a-Ti$_9$As$_{18}$Se$_{73}$ (at.%) by ML-r2SCAN with HSE06's shift (remark: a learned potential made the glass; this method failed a lab check) -> predicted Tauc gap 1.5 eV
a-ZrO$_2$-SiO$_2$ (molar ratio 84:16) by ML-r2SCAN with HSE06's shift (remark: a learned potential made the glass; this method failed a lab check) -> predicted Tauc gap 5.2 eV
amorphous Cr82Y13B5 oxynitride with 43% N by ML-r2SCAN with HSE06's shift (remark: a learned potential made the glass; this method failed a lab check) -> predicted Tauc gap 3.1 eV
a-As$_{23}$B$_6$Se$_{71}$ (at.%) by ML-r2SCAN with HSE06's shift (remark: a learned potential made the glass; this method failed a lab check) -> predicted Tauc gap 1.5 eV
a-Te$_{37}$S$_{63}$ (at.%) by ML-r2SCAN with HSE06's shift (remark: a learned potential made the glass; this method failed a lab check) -> predicted Tauc gap 1.0 eV
a-SiO$_2$–Nb$_2$O$_5$–La$_2$O$_3$ (80.2 mol% SiO$_2$, 11.4 mol% Nb$_2$O$_5$, 8.4 mol% La$_2$O$_3$) by ML-r2SCAN with HSE06's shift (remark: a learned potential made the glass; this method failed a lab check) -> predicted Tauc gap 4.8 eV
a-HfO$_2$–Al$_2$O$_3$–TiO$_2$ (80.9 mol% HfO$_2$, 9.3 mol% Al$_2$O$_3$, 9.8 mol% TiO$_2$) by ML-r2SCAN with HSE06's shift (remark: a learned potential made the glass; this method failed a lab check) -> predicted Tauc gap 4.4 eV
a-TiO$_2$–Nb$_2$O$_5$–Lu$_2$O$_3$ (74.2 mol% TiO$_2$, 19.5 mol% Nb$_2$O$_5$, 6.3 mol% Lu$_2$O$_3$) by ML-r2SCAN with HSE06's shift (remark: a learned potential made the glass; this method failed a lab check) -> predicted Tauc gap 4.1 eV
amorphous Al45Ti29Nb26 oxynitride with 11% N by ML-r2SCAN with HSE06's shift (remark: a learned potential made the glass; this method failed a lab check) -> predicted Tauc gap 3.8 eV
amorphous Si76P21Ge3 oxide by ML-r2SCAN with HSE06's shift (remark: a learned potential made the glass; this method failed a lab check) -> predicted Tauc gap 6.9 eV
amorphous Ge48P16As24Se12 by ML-r2SCAN with HSE06's shift (remark: a learned potential made the glass; this method failed a lab check) -> predicted Tauc gap 0.5 eV
a-Hf$_{39}$Sn$_{15}$As$_{46}$ (at.%) by ML-r2SCAN with HSE06's shift (remark: a learned potential made the glass; this method failed a lab check) -> predicted Tauc gap 1.8 eV
amorphous Fe79Ca16Zr5 oxynitride with 39% N by ML-r2SCAN with HSE06's shift (remark: a learned potential made the glass; this method failed a lab check) -> predicted Tauc gap 3.1 eV
a-In$_{15}$Ta$_{12}$Te$_9$Se$_{64}$ (at.%) by ML-r2SCAN with HSE06's shift (remark: a learned potential made the glass; this method failed a lab check) -> predicted Tauc gap 1.3 eV
amorphous Zr30Ti29Ga22La19 oxide by ML-r2SCAN with HSE06's shift (remark: a learned potential made the glass; this method failed a lab check) -> predicted Tauc gap 4.5 eV
a-La$_2$O$_3$–SiO$_2$–CaO (51.5 mol% La$_2$O$_3$, 40.9 mol% SiO$_2$, 7.6 mol% CaO) by ML-r2SCAN with HSE06's shift (remark: a learned potential made the glass; this method failed a lab check) -> predicted Tauc gap 5.5 eV
amorphous Zn75Ge25 oxide by ML-r2SCAN with HSE06's shift (remark: a learned potential made the glass; this method failed a lab check) -> predicted Tauc gap 2.7 eV
a-In$_2$O$_3$–Bi$_2$O$_3$ (65 mol% In$_2$O$_3$, 35 mol% Bi$_2$O$_3$) by ML-r2SCAN with HSE06's shift (remark: a learned potential made the glass; this method failed a lab check) -> predicted Tauc gap 2.9 eV
a-TiO$_2$–PbO–MgO–Al$_2$O$_3$ (66 mol% TiO$_2$, 14.7 mol% PbO, 14.7 mol% MgO, 4.7 mol% Al$_2$O$_3$) by ML-r2SCAN with HSE06's shift (remark: a learned potential made the glass; this method failed a lab check) -> predicted Tauc gap 3.9 eV
a-As$_{56}$Sb$_{28}$Se$_{16}$ (at.%) by ML-r2SCAN with HSE06's shift (remark: a learned potential made the glass; this method failed a lab check) -> predicted Tauc gap 0.6 eV
a-Pb$_{0.76}$Y$_{0.13}$La$_{0.11}$O$_{1.01}$N$_{0.08}$ by ML-r2SCAN with HSE06's shift (remark: a learned potential made the glass; this method failed a lab check) -> predicted Tauc gap 2.6 eV
amorphous Ba57Ti43 oxide by ML-r2SCAN with HSE06's shift (remark: a learned potential made the glass; this method failed a lab check) -> predicted Tauc gap 4.8 eV
a-Ge$_{11}$Sb$_{36}$Se$_{53}$ (at.%) by ML-r2SCAN with HSE06's shift (remark: a learned potential made the glass; this method failed a lab check) -> predicted Tauc gap 1.0 eV
a-Ga$_{10}$Sb$_5$Te$_{85}$ (at.%) by ML-r2SCAN with HSE06's shift (remark: a learned potential made the glass; this method failed a lab check) -> predicted Tauc gap 0.5 eV
amorphous Cu41Si38La21 oxide by ML-r2SCAN with HSE06's shift (remark: a learned potential made the glass; this method failed a lab check) -> predicted Tauc gap 4.4 eV
a-La$_{0.56}$Al$_{0.23}$Hf$_{0.21}$O$_{0.67}$N$_{0.62}$ by ML-r2SCAN with HSE06's shift (remark: a learned potential made the glass; this method failed a lab check) -> predicted Tauc gap 3.2 eV
a-SiO$_2$–Al$_2$O$_3$–CaO (55.3 mol% SiO$_2$, 17.6 mol% Al$_2$O$_3$, 27.1 mol% CaO) by ML-r2SCAN with HSE06's shift (remark: a learned potential made the glass; this method failed a lab check) -> predicted Tauc gap 6.5 eV
a-Si$_{0.76}$Mg$_{0.24}$O$_{0.99}$N$_{0.51}$ by ML-r2SCAN with HSE06's shift (remark: a learned potential made the glass; this method failed a lab check) -> predicted Tauc gap 5.4 eV
a-Si$_{0.65}$Al$_{0.35}$O$_{1.2}$N$_{0.42}$ by ML-r2SCAN with HSE06's shift (remark: a learned potential made the glass; this method failed a lab check) -> predicted Tauc gap 5.6 eV
a-Al$_{0.69}$Sr$_{0.23}$Ca$_{0.08}$O$_{1.12}$N$_{0.15}$ by ML-r2SCAN with HSE06's shift (remark: a learned potential made the glass; this method failed a lab check) -> predicted Tauc gap 4.6 eV
a-Sb$_{31}$Te$_{26}$Se$_{43}$ (at.%) by ML-r2SCAN with HSE06's shift (remark: a learned potential made the glass; this method failed a lab check) -> predicted Tauc gap 0.9 eV
a-Al$_2$O$_3$–Sc$_2$O$_3$–SiO$_2$ (46.4 mol% Al$_2$O$_3$, 35.5 mol% Sc$_2$O$_3$, 18.2 mol% SiO$_2$) by ML-r2SCAN with HSE06's shift (remark: a learned potential made the glass; this method failed a lab check) -> predicted Tauc gap 5.9 eV